Estimates, from a fitted model

For each compound: ML-estimated bandgap [eV]; ML-estimated thermal expansion coefficient [10⁻⁶/K]; ML-estimated polycrystalline bulk modulus [GPa]; ML-estimated ε_0
In0.3Ga0.4As0.6Sb0.7: 0.58 9.5 48 24.1
C0.92O0.08: 1.98 10.6 90 5.4
Y0.8Yb0.2P3O9: 6.61 9.9 51 5.9
Ba2F6KNO4Se2: 4.51 26.8 32 7.7
Ag4SiTe4: 1.30 15.3 32 13.7
AgIn2AsTe2: 0.58 6.1 42 12.5
GaAs0.6N0.4: 1.22 6.3 110 13.3
orthorhombic GdHgAgSe3 [Cmcm, no. 63]: 1.58 12.8 49 18.4
Rb1.4K0.6ZrGe3O10: 5.08 8.7 69 9.4
cubic BaZr0.8Bi0.001O3.199 [Pm-3m, no. 221]: 4.32 8.6 150 32.3
KRb3P2B2Se15: 2.24 28.9 16 8.7
AgP0.7As0.3PbS4: 2.12 16.1 30 24.0
SrTe0.25S0.75: 3.85 13.9 49 9.8
ZnHfO3: 5.14 7.9 180 20.2
ZnAsSe3: 1.78 13.2 32 18.1
CsYbTe2: 1.72 21.5 30 11.1
Zn0.97Mn0.03S: 3.61 6.7 77 8.6
SrZnS2: 3.31 14.2 58 11.5
InGa0.95Al0.05CuS3.5: 1.98 8.7 60 10.0
triclinic ReSeTe [P-1, no. 2]: 0.79 9.3 70 16.4
Lu2CdCo4Ni2S12: 0.49 11.6 80 15.4
Cd0.91Zn0.09Te: 1.57 5.5 42 10.2
monoclinic K1.25Cs0.75TeI6 [P21/c, no. 14]: 1.44 40.6 13 8.8
Ga2GePb0.98Ba0.02Se6: 1.96 10.4 33 17.4